Estimates, from a fitted model

# ML-estimated melting point [K]
Ba3F12Mg6N2 1383
NbPd 1955
Br3HgRb 611
Br8Cs2LaRb3 915
scandium triiodide (ScI3) 1009
ScBr3 1009
Fe2CSb 1372
ErAlSn 1536
I12PSb3 438
EuLa2 1118
TcCdTeO6 910
ordered Ca0.75Sr0.25F2 1548
MgPt2Zn2 1348
EuFeNi2Se6Si 1222
PdY 1695
Cl9Rb3Sb2 813